Learned estimates of DFT results.

a-HfO<sub>2</sub>–crystalline MoVN<sub>2</sub> interface by ML-r²SCAN (remark: a learned potential made the glass; this method failed a lab check) → effective work function 3.99 eV
La<sub>5</sub>In<sub>4</sub>N<sub>9</sub> (Pbcm) by ML-r²SCAN → formation energy per atom -0.88 eV per atom
In<sub>0.125</sub>Al<sub>0.6875</sub>Ga<sub>0.1875</sub>N/In<sub>0.1875</sub>Al<sub>0.5</sub>Ga<sub>0.3125</sub>N interface, (0001) orientation, at the in-plane lattice constant of Al<sub>0.9375</sub>Ga<sub>0.0625</sub>N by ML-HSE06 + SOC (remark: this method failed a lab check) → VBO (In<sub>0.125</sub>Al<sub>0.6875</sub>Ga<sub>0.1875</sub>N relative to In<sub>0.1875</sub>Al<sub>0.5</sub>Ga<sub>0.3125</sub>N) -0.26 eV
a-LaTaO<sub>4</sub> on a GaSb substrate by ML-r2SCAN with hybrid band edges (remark: a learned potential made the glass; this method failed a lab check) → ΔE<sub>c</sub> (barrier for electrons) 2.06 eV
Ti3V2Ga6 (Pmmn) by ML-r2SCAN, quasi-harmonic to first order → r²SCAN orientation-averaged coefficient of linear thermal expansion at 300 K 11.3 10⁻⁶/K
In(101) on PtSi(210) (MnP structure) by ML-r2SCAN+rVV10 (remark: this method failed a lab check) → W<sub>sep</sub> 1.68 J m⁻²
Rh (Fm-3m), dilute Hf solute by ML-r²SCAN → solution enthalpy referenced to the pure solute element -2.62 eV
TbGaTeO6 (P-31c) by ML-r²SCAN → conduction-band effective mass 0.46 mₑ